{"formula": "HfZr₅C₅", "sg": "C2/m, No. 12", "case": "V_Zr migration, path: the easiest", "xc": "ML-r2SCAN on a learned potential's paths", "migration barrier [eV]": 3.7}
{"formula": "SrF₂", "sg": "Fm3̄m, No. 225", "case": "Sr hopping between interstitial positions, ion charge: 2, path: the easiest", "xc": "ML-r2SCAN on a learned potential's paths", "migration barrier [eV]": 1.8}
{"formula": "La₅AlB₂O₁₃", "sg": "P3̄, No. 147", "case": "V_O migration, path: the easiest", "xc": "ML-r2SCAN on a learned potential's paths", "migration barrier [eV]": 0.8}
{"formula": "Ru2Al3", "sg": "I4/mmm", "case": "Al migration by the vacancy mechanism, path: the easiest", "xc": "ML-r2SCAN on a learned potential's paths", "migration barrier [eV]": 0.8}
{"formula": "As₂TeSe₂", "sg": "Pmn2₁, No. 31", "case": "V_As migration, ion charge: 1, path: the easiest", "xc": "ML-HSE06 on a learned potential's paths", "migration barrier [eV]": 0.7}
{"formula": "Co₂AlO₄", "sg": "Imma, No. 74", "case": "V_Co migration, ion charge: 2, path: the easiest", "xc": "ML-r2SCAN on a learned potential's paths", "migration barrier [eV]": 1.0}
{"formula": "CsNaZn₂P₂", "sg": "P3̄m1, No. 164", "case": "Na hopping between interstitial positions, ion charge: 3, path: the easiest", "xc": "ML-r2SCAN+rVV10 on a learned potential's paths", "migration barrier [eV]": 0.4}
{"formula": "CaSn₂Se₄F₂", "sg": "Aea2, No. 41", "case": "F hopping between interstitial positions, ion charge: 2, path: the easiest", "xc": "ML-r2SCAN on a learned potential's paths", "migration barrier [eV]": 0.5}
{"formula": "KCo₂Si₁₇Ni₂Mo₆", "sg": "P2₁/c, No. 14", "case": "Si hopping between interstitial positions, path: the easiest", "xc": "ML-r2SCAN on a learned potential's paths", "migration barrier [eV]": 1.0}
{"formula": "Nb₁₁W₅", "sg": "Pm3̄m, No. 221", "case": "V_Nb migration, path: the easiest", "xc": "ML-r2SCAN on a learned potential's paths", "migration barrier [eV]": 1.0}
{"formula": "wurtz-stannite Cu₂ZnSiS₄", "case": "V_Cu migration, ion charge: 1, path: the easiest", "xc": "ML-r2SCAN on a learned potential's paths", "migration barrier [eV]": 0.9}
{"formula": "AgFePaO₄", "sg": "Imma, No. 74", "case": "V_Ag migration, ion charge: 1, path: the easiest", "xc": "ML-r2SCAN+U on a learned potential's paths", "migration barrier [eV]": 0.3}
{"formula": "AsTeSe2", "sg": "P1", "case": "Te migration by the vacancy mechanism, charge: 1, path: the easiest", "xc": "ML-r2SCAN on a learned potential's paths", "migration barrier [eV]": 0.7}
{"formula": "Lu₂CrO₆", "sg": "C2/c, No. 15", "case": "V_O migration, ion charge: 2, path: the easiest", "xc": "ML-HSE06 on a learned potential's paths", "migration barrier [eV]": 0.5}
{"formula": "CoSc₃O₆", "sg": "R3̄, No. 148", "case": "V_Co migration, ion charge: 2, path: the easiest", "xc": "ML-r2SCAN on a learned potential's paths", "migration barrier [eV]": 2.5}
{"formula": "WSb2O6", "sg": "C2/c", "case": "O migration by the vacancy mechanism, charge: -2, path: the easiest", "xc": "ML-HSE06 on a learned potential's paths", "migration barrier [eV]": 0.7}
{"formula": "Y₃RuSb₆", "sg": "P1, No. 1", "case": "V_Ru migration, path: the easiest", "xc": "ML-r2SCAN on a learned potential's paths", "migration barrier [eV]": 2.0}
{"formula": "SnGeSe₂", "sg": "Pmc2₁, No. 26", "case": "Sn hopping between interstitial positions, ion charge: 2, path: the easiest", "xc": "ML-HSE06 on a learned potential's paths", "migration barrier [eV]": 0.3}
{"formula": "Ti4Ta2Al3C3", "sg": "C2/c", "case": "Al migration by the vacancy mechanism, path: the easiest", "xc": "ML-r2SCAN on a learned potential's paths", "migration barrier [eV]": 0.9}
{"formula": "BaGeMoO₆", "sg": "P3̄1c, No. 163", "case": "V_O migration, ion charge: -2, path: the easiest", "xc": "ML-r2SCAN on a learned potential's paths", "migration barrier [eV]": 0.9}
{"formula": "TiN", "sg": "Fm3̄m, No. 225", "case": "V_N migration, path: the easiest", "xc": "ML-r2SCAN on a learned potential's paths", "migration barrier [eV]": 3.7}
{"formula": "Ni₃C", "sg": "P6₃22, No. 182", "case": "C hopping between interstitial positions, path: the easiest", "xc": "ML-r2SCAN on a learned potential's paths", "migration barrier [eV]": 1.2}
{"formula": "WB", "sg": "Cmcm", "case": "B migration by the interstitial mechanism, path: the easiest", "xc": "ML-r2SCAN on a learned potential's paths", "migration barrier [eV]": 1.1}
{"formula": "zinc-blende CaS", "case": "V_Ca migration, ion charge: 2, path: the easiest", "xc": "ML-r2SCAN on a learned potential's paths", "migration barrier [eV]": 0.8}